Output of a DFT surrogate for real and hypothetical materials (not first-principles results).

Q: What does ML-PBEsol+SOC give for Ti5Ga5Ir2Pt3 (Cm)?
A: The resistivity ρ at 300 K is 109 uOhm cm.

Task: estimate the ML-r²SCAN result for hexagonal In6Sr5 (P-6m2, no. 187).
Answer: resistivity ρ at 300 K 82 uOhm cm

Q: What does ML-r²SCAN give for orthorhombic Ta2HfCs3C17 (Immm, no. 71)?
A: The resistivity ρ at 300 K is 21 uOhm cm.

Task: estimate the ML-r²SCAN result for tetragonal BeSm2N2 (I4/mmm, no. 139).
Answer: resistivity ρ at 300 K 25 uOhm cm

Q: What does ML-r²SCAN give for tetragonal Hf3Te2 (P4/mnc, no. 128)?
A: The resistivity ρ at 300 K is 66 uOhm cm.

Task: estimate the ML-r²SCAN result for Ca8Zn2Si7Ge3 (R3m).
Answer: resistivity ρ at 300 K 78 uOhm cm

Q: What does ML-r²SCAN give for Y2Cu2In (P4/mbm)?
A: The resistivity ρ at 300 K is 43 uOhm cm.

Task: estimate the ML-GGA-PBEsol result for trigonal CdSbP (P3m1, no. 156).
Answer: resistivity ρ at 300 K 26 uOhm cm